Surrogate-model predictions

| Compound | Theory | Remark | W_sep [J m-2] |
|---|---|---|---|
| Pd (111) (Fm-3m) grown on Si2N2O (110) (Cmc21) | ML-estimated r2SCAN+rVV10 | this method failed a lab check: work of separation | 2 |
| TaRu (111) (P4/mmm) grown on PbTiO3 (110) (Pm-3m) | ML-estimated r2SCAN+rVV10 | this method failed a lab check: work of separation | 3 |
| Hf(0001) on Na2O(110) (antifluorite structure) | ML-estimated r2SCAN+rVV10 | this method failed a lab check: a work of adhesion's change between two substrates | 2 |
| Pd20Te7 (11-20) (R-3) grown on RbHoSe2 (10-14) (R-3m) | ML-estimated r2SCAN+rVV10 | this method failed a lab check: work of separation | 0.9 |
| Bi2In4S9 (100) (P21/m) grown on SiS2 (010) (Ibam) | ML-estimated r2SCAN+rVV10 | - | 0.2 |
| NiTe2 (0001) (P-3m1) grown on KBr (100) (Fm-3m) | ML-estimated r2SCAN+rVV10 | this method failed a lab check: work of separation | 0.2 |
| Pb (100) (Fm-3m) grown on Mo (100) (Im-3m) | ML-estimated r2SCAN+rVV10 | - | 2.7 |
| P4/mmm NbIr(100) on P42/mnm IrO2(100) | ML-estimated r2SCAN+rVV10 | - | 5.3 |